Estimated by a model fitted to DFT

| formula | method | remark | work of separation [J/m2] |
|---|---|---|---|
| P3121 BaZnO2(01-12) on F-43m CuI(100) | surrogate r²SCAN+rVV10 | - | 0.87 |
| monoclinic Ta₆S(001) deposited on cubic TiN(100) | surrogate r²SCAN+rVV10 | - | 2.37 |
| bct In(101) deposited on cubic BeS(111)A | surrogate r²SCAN+rVV10 | this method failed a lab check: work of separation | 0.66 |
| rhombohedral Sb(011̄5) deposited on hexagonal LaGa₂(0001) | surrogate r²SCAN+rVV10 | - | 1.94 |
| 3C-Ag(100) deposited on rhombohedral Bi(0001) | surrogate r²SCAN+rVV10 | - | 0.99 |
| P63/mcm Nb5N6(10-10) on Pm-3m TmIn3(100) | surrogate r²SCAN+rVV10 | - | 2.99 |
| rhombohedral Sb(0001) deposited on hexagonal LaCu₂(101̄0) | surrogate r²SCAN+rVV10 | - | 1.78 |
| P42/mnm TaO2(101) on R-3 CaMgC2O6(10-11) | surrogate r²SCAN+rVV10 | this method failed a lab check: work of separation | 1.09 |